ML-rev-vdW-DF2 predicts that a (210)-oriented PtNi$_5$Se$_8$ surface [F$\bar{4}$3m, no. 216] has a work function φ of 5.30 eV.